# Predictions of a model fitted to DFT for materials that may not exist (not first-principles results)

AgBiPtS3 (space group C2), (001) face; an ML model of the study of adsorption in HSE06 (starting from r2SCAN's structures); adsorption energy E_ads of H2O calculated with the HSE06 hybrid functional -0.45 eV
Cr2Ir21B6 (space group Fm-3m), (100) face; an ML model of the study of adsorption in HSE06+D4 (starting from r2SCAN's structures); HSE06-D4 adsorption energy of H2O -0.90 eV
Hf2Ti6N8Te (space group I4/mmm), (110) face; ML-RPBE; *COOH adsorption energy ΔE from RPBE -0.99 eV
Ti5Bi (space group Cmcm), (011) face; ML-r2SCAN meta-GGA; r²SCAN ΔE_ads(O) -3.57 eV
Mn5PdPt4 (space group C2/m), (111) face; an ML model of the study of adsorption in HSE06+D4 (starting from r2SCAN's structures); HSE06-D4 adsorption energy of OH -0.93 eV
RaCd2O3 (space group Pmmn), (100) face; an ML model of the study of adsorption in HSE06 (starting from r2SCAN's structures); adsorption energy E_ads of OH calculated with the HSE06 hybrid functional 1.49 eV
Nb2InN (space group P63/mmc), (11-22) face; ML-BEEF-vdW, on RPBE's structures; BEEF-vdW hydrogen adsorption energy E_ads -0.66 eV
Y2Co3P (space group P63/mmc), (10-10) face; an ML model of the study of adsorption in HSE06+D4 (starting from r2SCAN's structures); energy change on hydrogen adsorption using the HSE06 hybrid functional with Grimme's D4 dispersion -1.17 eV
Cs2Ni12P7 (space group P1), (011) surface; ML-RPBE; hydrogen adsorption energy calculated with the RPBE functional -0.19 eV
Ti3IrMo (space group Cmcm), (130) face; an ML model of the study of adsorption in HSE06+D4 (starting from r2SCAN's structures); energy change on hydrogen adsorption using the HSE06 hybrid functional with Grimme's D4 dispersion -1.38 eV
MnCoGe2 (space group P63/mmc), (11-24) face; ML-BEEF-vdW, on RPBE's structures; BEEF-vdW oxygen adsorption energy E_ads -0.11 eV
Zr12PtC8In8 (space group R-3m), (0001) surface; ML-r2SCAN meta-GGA; r²SCAN ΔE_ads(F) -0.68 eV
Co3Ru (space group Pm-3m), (110) face; ML-r2SCAN meta-GGA; r²SCAN ΔE_ads(N) -0.83 eV
V4In5 (space group I4/mmm), (110) face; ML-r2SCAN meta-GGA; r²SCAN ΔE_ads(H) -0.59 eV
BeB2C2 (space group Pbcn), (100) surface; an ML model of the study of adsorption in HSE06 (starting from r2SCAN+rVV10's structures); adsorption energy E_ads of CO calculated with the HSE06 hybrid functional -0.68 eV
CaCuSb (space group R3m), (01-12) face; ML-RPBE; *CO adsorption energy ΔE from RPBE -0.85 eV